Rough figures, taken from calculations and perturbed at random

compound	space group	system	functional	remark	result
wurtzite AlN	-	substitutional Si on the Al site and a single Zn atom replacing Al side by side	approximate HSE06	-	binding energy (positive if they attract) (Fermi level at the conduction band's bottom) 0.37 eV
HfZrO4	Pc	F_O substitutional defect immediately neighbouring a vacant O site, an ordered alloy	approximate HSE06	-	binding energy with the Fermi level at the conduction band's bottom 0.69 eV
hexagonal La2O3	-	Al replacing a La atom paired with Hf replacing a La atom	approximate HSE06	a level of Hf_La(0) may be missing	energy lowering upon pairing, Al_La(-1) + Hf_La(0) → Al_La–Hf_La(-1) 0.78 eV
bixbyite Y2O3	-	complex of a single Si atom replacing Y and Zr substituting for Y at nearest-neighbour separation	approximate HSE06	-	binding energy associated with Si_Y(+1) + Zr_Y(+1) → Si_Y–Zr_Y(+2) 0 eV